According to ML-r²SCAN, As and Zn on each other's sites in SrZn2As2 [Pnma] (charge: 0) has an antisite pair formation energy (nearby sites) of 3.09 eV.
At the ML-r²SCAN level, the HfSiO₄–Ti₃Hf interface (remark: a learned potential made the glass) shows a work per unit area to separate the interface without relaxation of 3.27 J m⁻².